# A fitted model's guesses for possibly hypothetical materials (not first-principles results)

[ML-HSE06 with spin–orbit coupling] In0.75Ga0.25As0.3125P0.5625N0.125/Ge0.46875Si0.53125 heterostructure, strained to Ge (110) (remark: this method failed a lab check): conduction band step from In0.75Ga0.25As0.3125P0.5625N0.125 to Si0.53125Ge0.46875 = 0.1 eV
[ML-r²SCAN+rVV10] K6MgS4 (P6_3mc): me* = 0.4 m₀
[ML-DFT-r2SCAN] Sr2Pr2Si3Ir2S6O8 (P-1) (remark: 4f levels left out): estimated band gap = 2.0 eV
[ML-DFT-r2SCAN] Sn impurity in Ta at T = 550 K: intergranular segregation free energy = -0.4 eV
[ML-DFT-r2SCAN] Sn2MgPa3F20 (P1): estimated band gap = 0.2 eV
[ML-DFT-PBEsol] RaMn2P2 (I4/mmm): G = 42 GPa
[ML-r²SCAN+rVV10] a-Ag0.04Ge0.5Te0.46 (remark: a learned potential made the glass): elastic modulus = 33 GPa
[ML-r²SCAN+rVV10] a-ZrBaOxNy (Zr:Ba = 78:22, O:N = 30:70) (remark: a learned potential made the glass): formation energy per atom (E_form) = -2.2 eV/atom
[ML-DFT-r2SCAN] InGaAs2(001) with an Y2Au overlayer: interfacial energy σ = -1.7 J/m^2
[ML-DFT-HSE06] La3BeAlS7 (P63): high-frequency dielectric constant ε∞ = 5.8
[ML-r²SCAN with HSE06's shift] a-Sb0.66Te0.13S0.21 (remark: a learned potential made the glass; this method failed a lab check): estimated Tauc gap = 0.4 eV
[ML-DFT-r2SCAN] Sr2GeSe4(051) (Pnnm): E_vac − E_VBM = 4.9 eV